| formula | symmetry | functional | ΔEf [eV atom⁻¹] |
|---|---|---|---|
| YCdAsTe | P3m1 | ML-HSE06 hybrid DFT | -1.09 |